ML estimates for real and hypothetical materials:

[an ML model of the study of adsorption in HSE06 (starting from r2SCAN's structures)] cubic barium palladium germanide (BaPdGe) in P2_13, (210) surface plane: adsorption energy of H by HSE06 = -0.39 eV
[ML-r2SCAN+rVV10] monoclinic Cu3Sb2P2S3I3 in P2_1/c: shear modulus = 12.1 GPa
[ML-r2SCAN+rVV10] monoclinic potassium niobium telluride (KNbTe2) in P2_1/m: bulk modulus = 43.8 GPa
[ML-r2SCAN with HSE06 band edges] CuGaS2 in I-42d, Cr on Ga's site (remark: further charges may be stable): transition level above valence band (0/-1) = 1.40 eV
[ML-HSE06 hybrid DFT] Ta0.93Al0.07OxNy glass (N/(N+O) = 0.28) (remark: a learned potential made the glass): predicted gap with tail states = 3.33 eV
[ML-r2SCAN+U] triclinic Cr11O15Cl3 in P-1: mean electron effective mass = 7.1 m_e
[ML-r2SCAN meta-GGA] monoclinic lanthanum telluride (La2Te3) in Cc: bulk modulus = 42.1 GPa
[ML-r2SCAN meta-GGA] trigonal intermetallic Pd10Sn7 in P-31m: formation energy = -0.47 eV/atom
[ML-r2SCAN+U] triclinic Ca2CuTeO6 in P-1: formation energy = -2.12 eV/atom
[ML-r2SCAN meta-GGA] orthorhombic intermetallic La4Pt2Pd5 in Pnma: plasma frequency = 2.35 eV
[ML-r2SCAN+rVV10] Mg (0001)/SnS monolayer contact: unrelaxed work of separation = 0.54 J/m²
[ML-r2SCAN+U] orthorhombic Ba2Cd4FeCo2F19 in P2_12_12_1: bulk modulus = 70 GPa